Machine-learning estimates for known or invented materials:

[ML-r²SCAN] MnSi on H-terminated diamond(111): interfacial energy γ = 1.7 J/m²